# Learned estimates of DFT results for real and hypothetical materials (not calculations)

Task: estimate the ML-DFT-r2SCAN result for Zr5In4Zn (P4/mmm).
Answer: bulk modulus K 101 GPa

Q: What does ML-DFT-r2SCAN give for HfTi$_2$Nb$_4$Mo intermetallic (C2/m)?
A: The bulk modulus K is 152 GPa.

Task: estimate the ML-r2SCAN+U result for magnesium molybdenum chloride (MgMoCl$_6$) (R$\bar{3}$) (remark: without LO-TO splitting).
Answer: highest optical phonon frequency at Γ 352 cm-1

Task: estimate the ML-DFT-HSE06 result for HfMoSn$_4$ intermetallic (Cm).
Answer: predicted VBM–CBM gap 0.00 eV

Q: What does ML-r2SCAN+rVV10 give for indium thorium telluride (InThTe$_3$) (R3)?
A: The predicted VBM–CBM gap is 1.10 eV.

Q: What does ML-DFT-PBEsol give for U$_4$Ta$_6$Ti$_2$Mn$_6$C$_{13}$ (C2/m)?
A: The formation energy is -0.44 eV/atom.

Task: estimate the ML-r2SCAN+rVV10 with HSE06 band edges result for a Sr-for-Rb substitution in rubidium platinum iridium selenide (RbPt$_2$IrSe$_6$) (P6$_3$/mcm) (remark: further charges may be stable).
Answer: (1-/0) thermodynamic transition level above the valence band edge 1.48 eV

Task: estimate the ML-r2SCAN and HSE06 result for copper tin fluoride (CuSnF$_6$) (P$\bar{1}$).
Answer: high-frequency relative permittivity 2.23

Q: What does ML-DFT-r2SCAN give for the (001) surface of calcium radium oxide (CaRaO$_2$) (C2/c)?
A: The ionisation energy is 3.27 eV.

Task: estimate the ML-r2SCAN+rVV10 with HSE06 band edges result for an α-Al (111) contact to orthorhombic AlO$_2$H (100) (remark: this method failed a lab check).
Answer: Schottky barrier height for electrons 3.25 eV

Q: What does ML-r2SCAN+rVV10 give for Li$_6$La$_4$HIBr$_{19}$ (Pbca)?
A: The valence-band hole effective mass is 9.5 m_e.

Q: What does ML-DFT-r2SCAN give for 60MgO–40TiO$_2$ glass (mol%) (remark: a learned potential made the glass)?
A: The predicted energy gap including band tails is 3.21 eV.

Task: estimate the ML-DFT-HSE06 result for Tl$_3$SbBr$_6$ (P4$_2$/m).
Answer: predicted VBM–CBM gap 2.56 eV

Task: estimate the ML-r2SCAN+rVV10 result for 31Nb$_2$O$_5$–33.8TeO$_2$–25.4ZrO$_2$–9.9Al$_2$O$_3$ glass (mol%) (remark: a learned potential made the glass).
Answer: modulus of elasticity in tension 76 GPa

Task: estimate the ML-DFT-r2SCAN result for RhIr2Ga8 (C2/m).
Answer: intraband plasma frequency 3.82 eV

Task: estimate the ML-DFT-r2SCAN result for titanium vanadium oxide (Ti$_{15}$VO$_{24}$) (P4$_2$).
Answer: formation energy -3.16 eV/atom

Q: What does ML-r2SCAN+U, with HSE06's ε∞ give for zirconium tungsten oxide (ZrWO$_5$) (P4/nmm)?
A: The ε$_s$ is 13.9.

Q: What does ML-DFT-r2SCAN give for Ti$_2$NbCu$_4$Ni$_4$ intermetallic (Cmc2$_1$)?
A: The formation energy is -0.21 eV/atom.

Q: What does ML-r2SCAN with HSE06 band edges give for a Se-for-P substitution in lithium strontium phosphide (Li$_4$SrP$_2$) (R$\bar{3}$m) (remark: further charges may be stable)?
A: The (0/1+) thermodynamic transition level above the valence band edge is 1.64 eV.

Q: What does ML-r2SCAN+rVV10 with HSE06 band edges give for I on Te's site in Bi2O2(TeO3) (Aem2) (in the growth that favours it most) (remark: further charges may be stable)?
A: The midgap formation energy is 0.94 eV.

Task: estimate the ML-DFT-r2SCAN result for hafnium zirconium cobalt nitride (Hf$_2$Zr$_4$Co$_2$N$_7$) (P3).
Answer: G 140 GPa

Task: estimate the ML-DFT-r2SCAN result for amorphous SiO2/HfO2 with an oxide layer of 50% Nb and 50% V, at 3.6×10¹⁴ cations/cm² (remark: a learned potential made the glass; this method failed a lab check; the HfO2 is largely crystalline).
Answer: gate threshold voltage shift -0.267 V

Q: What does ML-DFT-HSE06 give for a Cr-for-Ti substitution in hafnium titanium sulfide (Hf$_2$TiS$_6$) (C2/m) (remark: further charges may be stable)?
A: The (1-/0) thermodynamic transition level above the valence band edge is 0.28 eV.

Task: estimate the ML-r2SCAN, without spin-orbit coupling, over all directions result for AgMgBeAlS$_4$ (P2$_1$).
Answer: effective mass of electrons 0.30 m_e

Q: What does ML-r2SCAN+U+rVV10 give for CaMn2Ga2BiCl14 (C2/m)?
A: The formation energy is -1.57 eV/atom.

Task: estimate the ML-DFT-r2SCAN result for the (010) surface of RuRh$_2$ intermetallic (Immm).
Answer: surface energy 2.67 J/m^2

Q: What does ML-r2SCAN+rVV10 with HSE06 band edges give for α-CdP$_2$ (100) on top of cubic BaSnO$_3$ (100), lattice match 2?
A: The valence band discontinuity ΔE$_v$ (positive if higher in CdP$_2$) is 1.98 eV.

Task: estimate the ML-DFT-r2SCAN result for the (211) surface of HgCl2 (Fm-3m).
Answer: surface energy 0.09 J/m^2

Q: What does ML-HSE06 with spin–orbit coupling give for AlAs0.8125Sb0.1875/In0.0625Al0.9375P on In0.2Ga0.8As(001) (remark: this method failed a lab check)?
A: The valence band discontinuity ΔE$_v$ (positive if higher in AlAs$_{0.8125}$Sb$_{0.1875}$) is 0.54 eV.

Task: estimate the ML-r2SCAN+rVV10 result for the neutral Ag vacancy in sodium silver telluride (NaAgTe) (I4/m) (under silver-rich conditions).
Answer: defect formation enthalpy ΔH$_f$ 0.43 eV

Task: estimate the ML-DFT-r2SCAN result for CaZrMn5Mo9 (P4/mmm).
Answer: predicted VBM–CBM gap 0.00 eV

Task: estimate the ML-DFT-r2SCAN result for a dilute Cu solute in Ca (Im-3m).
Answer: solution enthalpy referenced to the pure solute element 0.72 eV